Rough figures, taken from calculations and perturbed at random.

Evaluating the migration barrier (in all three dimensions) for Zn migration by the interstitial mechanism in Y2O3 (Ia-3, bixbyite, charge 0) (remark: In r2SCAN a form with the displaced host atom further from the guest, or the host further rearranged, lies up to 0.4 eV below the lowest compact form) with approximate r2SCAN gives about 0.2 eV.
Question: For Cu2SiS3(010)/Si(100), what is the conduction offset (film less substrate) in approximate r2SCAN+rVV10 with HSE06 band edges? Answer: about 1.43 eV.
For the hole barrier from the lower sheet into the upper for a bilayer with WSTe on top of PdS2 (remark: this method failed a lab check: barrier for holes), the approximate r2SCAN+rVV10 with HSE06 band edges value is -1.37 eV.
Note on the interface between crystalline TiN and amorphous Al2O3, with 2 interfacial O atoms per nm² (remark: a learned potential made the glass): unrelaxed work of separation with approximate r2SCAN is about 2.68 J/m².
For AuSb2 on AlGaAs2(110) (remark: this method failed its lab check), we find the approximate r2SCAN with HSE06 band edges hole barrier to be 1.65 eV.
In the case of Pnma Sr2Si(100) on C2/c ZnSiO3(100), the valence offset (film less substrate) from approximate r2SCAN+rVV10 with HSE06 band edges is 4.5 eV.
The metastable transition level above valence band (+3/+2) for B on Si's site next to C on O's site in α-quartz SiO2 (P3221) (remark: B_Si–C_O(+3) may not be converged; the host may rearrange around B_Si–C_O(+3)), according to approximate HSE06, is about 2.06 eV.
With exchange and correlation described by approximate HSE06, the metastable transition level below conduction band (-1/-2) for the Si–Ge complex (Si(Al)–Ge(Al)) in sapphire (Al2O3) is about 1.93 eV.
